Estimates, from a fitted model

# ML-estimated electronic dielectric constant; ML-estimated Debye temperature [K]; ML-estimated enthalpy of formation [eV/atom]; ML-estimated linear thermal expansion coefficient [10⁻⁶/K]
La3Na6Ge2Ga3Se16 = 5.6 213 -1.28 15.8
Ca2Mo3F22 = 2.25 253 -2.85 21.9
Sr2Mg2Ga12O22 = 3.01 423 -2.50 6.3
EuTaO4 = 4.40 401 -3.44 6.4
Al0.71In0.29N = 4.66 667 -1.15 4.4
YZn7O12 = 4.01 445 -1.65 9.4
S2TlDy = 6.9 209 -1.66 15.2
EuBr2 = 3.29 162 -2.38 23.9
Ce2Sc2PbWO10 = 4.74 383 -3.20 9.0
Ba2Cd3As2O2 = 9.1 227 -1.37 15.6
Ti0.05Cr0.95Cl3 [C2/m] = 3.93 249 -1.44 21.8
Al0.576In0.13Ga0.23B0.064N = 4.59 703 -1.15 4.7
Ce0.25Nd0.75Fe4P12 = 21.9 659 -0.60 8.6
RbCeV3O10 = 3.69 319 -2.71 7.5
FeSbTe = 24.2 356 -0.17 11.4
KAgGeS3 = 4.77 206 -0.71 21.5